Learned estimates of DFT results.

Q: What does ML-HSE06 give for rhombohedral rubidium chlorate [R3m, #160]?
A: The estimated band gap is 6.83 eV.

Q: What does ML-DD-r2SCANH give for CrGe2O7 [Pa-3]?
A: The estimated band gap is 3.72 eV.

Task: estimate the ML-GW (G0W0 from HSE06) result for cubic TaFeOsAl [F4̄3m, #216].
Answer: estimated band gap 0.64 eV

Task: estimate the ML-HSE06 result for rhombohedral MgAl₄As₄S [R3m, #160].
Answer: estimated band gap 2.27 eV

Q: What does ML-HSE06 give for RbLi2CrH6 [Pnnm]?
A: The estimated band gap is 4.55 eV.

Q: What does ML-HSE06 give for orthorhombic HfCrRe₂N₆ [C222₁, #20]?
A: The estimated band gap is 0.63 eV.

Q: What does ML-HSE06 give for triclinic Hf₂H₆MnO₆P₂ [P1̄, #2]?
A: The estimated band gap is 4.23 eV.

Task: estimate the ML-HSE06 result for Mg7H20Pb7C11O31 [P21/c].
Answer: estimated band gap 4.67 eV

Q: What does ML-HSE06 give for tetragonal K₂HfMo₂O₉ [P4₂/m, #84]?
A: The estimated band gap is 5.06 eV.

Task: estimate the ML-HSE06 result for tetragonal MgMn₄Te₅ [I4̄m2, #119].
Answer: estimated band gap 2.84 eV

Task: estimate the ML-HSE06 result for Na3Ag3As2 [R-3m].
Answer: estimated band gap 0.86 eV

Task: estimate the ML-HSE06 result for Cs3CaCoO8 [C2/m].
Answer: estimated band gap 2.21 eV

Task: estimate the ML-HSE06 result for ScBiS3 [P21/m].
Answer: estimated band gap 1.90 eV

Task: estimate the ML-HSE06 result for monoclinic Ra₂HOAt [C2/m, #12].
Answer: estimated band gap 3.66 eV

Task: estimate the ML-HSE06 result for monoclinic Cd₁₅ReO₈Ru₈ [C2, #5].
Answer: estimated band gap 0.00 eV

Q: What does ML-HSE06 give for rhombohedral Li₃P₁₁ [R3, #146]?
A: The estimated band gap is 2.37 eV.

Task: estimate the ML-HSE06 result for triclinic C₂₀H₂₄N₂O₆ [P1̄, #2].
Answer: estimated band gap 3.61 eV

Task: estimate the ML-HSE06 result for trigonal Sr₃Al₁₃O₂₂ [P3̄m1, #164].
Answer: estimated band gap 0.00 eV

Q: What does ML-HSE06 give for orthorhombic Cs₄OCl₂ [Pbam, #55]?
A: The estimated band gap is 2.71 eV.

Task: estimate the ML-HSE06 result for tetragonal ordered Ba₄.₅Ca₁.₅P₃N [P4mm, #99].
Answer: estimated band gap 1.11 eV

Q: What does ML-HSE06 give for monoclinic Cs₂NiSe₁₆ [Cm, #8]?
A: The estimated band gap is 1.37 eV.

Task: estimate the ML-HSE06 result for monoclinic Ca₂Ti₃O₈ [C2/m, #12].
Answer: estimated band gap 4.45 eV

Task: estimate the ML-HSE06 result for triclinic ordered Ga₀.₇Al₀.₃ [P1̄, #2].
Answer: estimated band gap 0.00 eV

Q: What does ML-HSE06 give for triclinic C₁₀H₁₄MnO₉ [P1̄, #2]?
A: The estimated band gap is 3.55 eV.